Surrogate-model predictions

{"compound": "polar orthorhombic HfO2", "space_group": "No. 29", "system": "complex formed by a C-on-O substitution and an Ag-on-Hf substitution", "method": "surrogate HSE06 hybrid DFT", "remark": "shallow levels aren't counted", "transition level above valence band (+5/+3) [eV]": 1.09}
{"compound": "4H-SiC", "system": "complex formed by a C interstitial and a Ge-on-C substitution", "method": "ML-predicted HSE06 hybrid DFT", "remark": "shallow levels aren't counted", "transition level above valence band (+2/+1) [eV]": 1.37}